Estimated by a model fitted to DFT

{"formula": "diamond", "case": "substitutional Au on the C sublattice diffusing with a C vacancy carrying total charge -1", "xc": "ML-predicted HSE06", "long-range migration barrier [eV]": 9.69}
{"formula": "LiTaO3", "sg": "R3c", "case": "interstitial Br carrying total charge +1, rhombohedral", "xc": "ML-estimated r2SCAN", "migration barrier [eV]": 1.15}